Machine-learning estimates, not calculations

[surrogate r2SCAN meta-GGA] La2O3 [P-3m1], Pd migration by the interstitial mechanism, hexagonal, charge 0: migration barrier = 0.62 eV
[ML-predicted HSE06 hybrid DFT] InGaZnO4 [P2/m], B on Zn's site next to Na on In's site, an ordered alloy: association energy (B_Zn[1+] + Na_In[2-] → (B_Zn–Na_In)[1-], > 0 is attractive) = 0.89 eV
[ML-predicted r2SCAN meta-GGA] cubic aluminum arsenide (AlAs) [No. 216], vacancy-mediated Cl diffusion on the As sublattice, zinc-blende, singly positive: migration barrier = 2.6 eV
[surrogate HSE06 hybrid DFT] alpha-quartz GeO2 [P3121], As on O's site next to C on O's site (remark: shallow levels aren't counted): trap level Et − Ev (4+/3+) = 0.16 eV
[ML-predicted HSE06 hybrid DFT] TiO2 [I41/amd], Mn migration by the interstitial mechanism, anatase, charge +2: migration barrier = 0.9 eV
[ML-estimated HSE06 hybrid DFT] 3C-gallium phosphide, Ni substituting for Ga complexed with the C interstitial (remark: shallow levels aren't counted): trap level Et − Ev (0/1-) = 1.04 eV
[estimated HSE06 hybrid DFT] alpha-quartz silica [No. 154], B substituting for Si complexed with the vanadium interstitial: association energy (B_Si[1-] + vanadium_i[1+] → (B_Si–vanadium_i)[0], > 0 is attractive) = 1.87 eV
[estimated HSE06 hybrid DFT] tetragonal strontium titanate [No. 140], Ba substituting for Ti complexed with Mo substituting for Sr (remark: shallow levels aren't counted): trap depth Ec − Et (1+/0) = 1.6 eV
[surrogate HSE06 hybrid DFT] alpha-alumina [No. 167], B substituting for Al complexed with Be substituting for Al: association energy (B_Al[1+] + Be_Al[1+] → (B_Al–Be_Al)[2+], > 0 is attractive) = 0.6 eV
[surrogate HSE06 hybrid DFT] wurtzite gallium nitride [No. 186], Sc substituting for Ga complexed with the Ni interstitial (remark: shallow levels aren't counted): trap level Et − Ev (1+/0) = 1.86 eV
[ML-r2SCAN meta-GGA] cubic zinc sulfide (ZnS) [No. 216], migration of the W interstitial, zinc-blende, doubly positive: migration barrier = 1.01 eV
[ML-estimated r2SCAN meta-GGA] cubic germanium (Ge) [No. 227], vacancy-mediated F diffusion on the Ge sublattice, diamond-cubic, singly positive: migration barrier = 1.54 eV
[surrogate HSE06 hybrid DFT] wurtzite zinc oxide, As substituting for O complexed with the Li interstitial: association energy (As_O[1-] + Li_i[1+] → (As_O–Li_i)[0], > 0 is attractive) = 0.81 eV
[ML-predicted HSE06 hybrid DFT] 3C-silicon carbide, Sb substituting for Si complexed with W substituting for C (remark: shallow levels aren't counted): trap level Et − Ev (2+/1+) = 1.75 eV
[ML-estimated HSE06 hybrid DFT] h-boron nitride [No. 194], Li substituting for B complexed with the K interstitial: association energy (Fermi energy at the valence band edge, > 0 is attractive) = 1.08 eV
[estimated HSE06 hybrid DFT] β-silicon nitride, Ta substituting for Si complexed with Ti substituting for Si (remark: shallow levels aren't counted): trap level Et − Ev (2-/3-) = 5.71 eV
[ML-HSE06 hybrid DFT] baddeleyite-type hafnium oxide, Ni substituting for Hf complexed with Ti substituting for Hf (remark: shallow levels aren't counted): trap level Et − Ev (3-/4-) = 5.29 eV
[surrogate HSE06 hybrid DFT] C [Fd-3m], B on C's site next to K on C's site: association energy (B_C[1-] + K_C[2-] → (B_C–K_C)[3-], > 0 is attractive) = -1.38 eV
[estimated r2SCAN meta-GGA] GaAs [F-43m], I migration by the vacancy mechanism, zinc-blende, on As's site, paired with a vacancy of As, charge -1: migration barrier = 3.05 eV
[ML-HSE06 hybrid DFT] monoclinic zirconia [No. 14], In substituting for Zr complexed with Re substituting for Zr: association energy (In_Zr[1-] + Re_Zr[1-] → (In_Zr–Re_Zr)[2-], > 0 is attractive) = -0.08 eV
[ML-estimated r2SCAN meta-GGA] cubic magnesium oxide (MgO) [No. 225], migration of the Ge interstitial, rock-salt, net charge +4: migration barrier = 2.48 eV
[ML-HSE06 hybrid DFT] 2H-molybdenum disulfide, Be substituting for Mo complexed with Zn substituting for Mo (remark: shallow levels aren't counted): trap level Et − Ev (1-/2-) = 0.6 eV
[ML-HSE06 hybrid DFT] diamond cubic silicon, substitutional Cu impurity complexed with the Fe interstitial: association energy (neutral defects, > 0 is attractive) = 1.47 eV
[surrogate r2SCAN meta-GGA] orthorhombic disilicon dinitride oxide (Si2N2O) [No. 36], vacancy-mediated S diffusion on the N sublattice, orthorhombic, net charge 0: migration barrier = 4.65 eV
[ML-estimated HSE06 hybrid DFT] 2H-tungsten disulfide, Sc substituting for W complexed with Sn substituting for W: association energy (Sc_W[1-] + Sn_W[2-] → (Sc_W–Sn_W)[3-], > 0 is attractive) = -0.83 eV
[ML-predicted HSE06 hybrid DFT] beta-Ga2O3 [C2/m], Li on Ga's site next to Sb on Ga's site (remark: shallow levels aren't counted): trap level Et − Ev (1+/0) = 0.94 eV
[ML-predicted HSE06 hybrid DFT] wurtzite aluminum nitride, Te substituting for N complexed with the Ni interstitial: association energy (neutral defects, > 0 is attractive) = 0.97 eV
[ML-HSE06 hybrid DFT] hafnon (hafnium silicate), F substituting for O complexed with Se substituting for O: association energy (F_O[1-] + Se_O[2-] → (F_O–Se_O)[3-], > 0 is attractive) = 0.39 eV
[ML-HSE06 hybrid DFT] CuAu-I ordered InGaAs2 [P-4m2], K on In's site next to Y on Ga's site, an ordered alloy: association energy (Fermi energy at the conduction band edge, > 0 is attractive) = -0.14 eV
[ML-estimated r2SCAN meta-GGA] cubic boron arsenide (BAs) [No. 216], migration of the Hf interstitial, zinc-blende, singly positive: migration barrier = 2.78 eV
[estimated HSE06 hybrid DFT] cubic zinc telluride (ZnTe) [No. 216], Fe substituting for Zn complexed with P substituting for Zn (remark: shallow levels aren't counted): trap level Et − Ev (1+/1-) = 1.2 eV
[surrogate HSE06 hybrid DFT] monoclinic ordered Hf0.5Zr0.5O2 [No. 7], Si substituting for Zr complexed with Zn substituting for Hf, ordered arrangement of the alloy atoms: association energy (Si_Zr[1+] + Zn_Hf[1-] → (Si_Zr–Zn_Hf)[0], > 0 is attractive) = 1 eV